# Output of a DFT surrogate for materials that may not exist (not first-principles results)

According to ML-r2SCAN, Fe2Zn2Y3Sr3 (space group Amm2) has an interband ε2 (2 eV) of 13.6.